Estimates for ideal, clean interfaces

estimated r²SCAN+rVV10 gives Pm-3n Mo3Si(110) on a F-43m GaAs(110) substrate (remark: this method failed a lab check: work of separation) an interface separation energy of 3.12 J m⁻².
estimated r²SCAN+rVV10 gives Fd-3m LaRh2(110) on a F-43m BeTe(110) substrate (remark: this method failed a lab check: work of separation) an interface separation energy of 1.67 J m⁻².
estimated r²SCAN+rVV10 predicts that R-3m NaInSe2(10-14) on a P-62m SrAs(10-10) substrate has an interface separation energy of 0.95 J m⁻².
estimated r²SCAN+rVV10 predicts that I4/mcm Ta2Ni(110) on an I-42d SiO2(101) substrate (remark: this method failed a lab check: work of separation) has an interface separation energy of 3.25 J m⁻².
estimated r²SCAN+rVV10 predicts that I4_1/amd Mo2N(101) on a Fm-3m Ag(111) substrate has an interface separation energy of 2.86 J m⁻².
estimated r²SCAN+rVV10 gives P63/mmc Co(0001) on F-43m YNiBi(100) (remark: this method failed a lab check: work of separation) an interface separation energy of 2.27 J m⁻².
estimated r²SCAN+rVV10 predicts that P6_3/mmc Nb2AlC(0001) on a Fm-3m Co2FeAl(100) substrate has an interface separation energy of 5.04 J m⁻².
estimated r²SCAN+rVV10 gives P6_3/mmc Ru(10-11) on a F-43m AgI(110) substrate (remark: this method failed a lab check: work of separation) an interface separation energy of 1.4 J m⁻².
estimated r²SCAN+rVV10 gives P6_3/mmc TiSe(10-10) on a Pm-3m LiTl(100) substrate an interface separation energy of 0.95 J m⁻².
estimated r²SCAN+rVV10 gives Ibam Ti6Ge5(010) on a P6/mmm YCu5(10-10) substrate an interface separation energy of 2.72 J m⁻².
estimated r²SCAN+rVV10 gives Fm-3m NdTe(100) on a Pnma NiSi(001) substrate an interface separation energy of 1.68 J m⁻².
estimated r²SCAN+rVV10 gives C2/m CoGe(001) on a P6_3mc CdS(10-10) substrate (remark: this method failed a lab check: work of separation) an interface separation energy of 1.51 J m⁻².